These calculated values have been blurred a little, so none is exact.

This section concerns a fluorine–scandium defect pair (F_{N}–Sc_{Ga}) in wurtzite GaN, whose lowest obtained energy ΔE_min at 4.54 Å defect spacing and charge +2, measured from the closest-pair configuration in approximate r2SCAN is 0.33 eV.
The lowest obtained energy ΔE_min at 4.37 Å defect spacing and charge +2, measured from the closest-pair configuration obtained with approximate r2SCAN for Hf on Al's site next to O on N's site in wurtzite AlN (P63mc) is about -0.25 eV.
Q: What is the approximate r2SCAN lowest obtained energy ΔE_min at 4.47 Å defect spacing and charge +2, measured from the closest-pair configuration for an aluminum–chlorine defect pair (Al_{Zn}–Cl_{S}) in zincblende ZnS (remark: Al_Zn–Cl_S(+2) is lower with its parts further apart)? A: -0.29 eV.
Density functional theory with approximate r2SCAN puts the lowest obtained energy ΔE_min at 4.54 Å defect spacing and charge 0, measured from the closest-pair configuration for Mg on Ga's site next to S on N's site in wurtzite GaN (P63mc) at 0.3 eV.
Note that the approximate r2SCAN lowest obtained energy ΔE_min at 5.67 Å defect spacing and charge -1, measured from the closest-pair configuration for an indium–vacancy defect pair (In_{Zn}–v_{Zn}) in zincblende ZnSe (F-43m) is 0.51 eV.
The entry for C on O's site next to Ti on Zr's site in monoclinic ZrO2 (P21/c) records the approximate r2SCAN lowest obtained energy ΔE_min at 4.94 Å defect spacing and charge -2, measured from the closest-pair configuration as about 0.43 eV.
In approximate r2SCAN, the lowest obtained energy ΔE_min at 3.23 Å defect spacing and charge +1, measured from the closest-pair configuration associated with F on O's site next to Mg on Zn's site in wurtzite ZnO (P63mc) is 0.09 eV.
Within the approximate r2SCAN approximation, the lowest obtained energy ΔE_min at 4.54 Å defect spacing and charge -1, measured from the closest-pair configuration for Sc on Hf's site next to Ti on Hf's site in monoclinic HfO2 (P21/c) takes the value 0.20 eV.
We consider La on Zr's site next to La on Zr's site in monoclinic ZrO2 (P21/c), for which the approximate r2SCAN lowest obtained energy ΔE_min at 4.56 Å defect spacing and charge -2, measured from the closest-pair configuration is about 0.3 eV.
We consider N on O's site next to Ta on Zr's site in monoclinic ZrO2 (P21/c), for which the approximate r2SCAN lowest obtained energy ΔE_min at 4.47 Å defect spacing and charge 0, measured from the closest-pair configuration is about 0.12 eV.
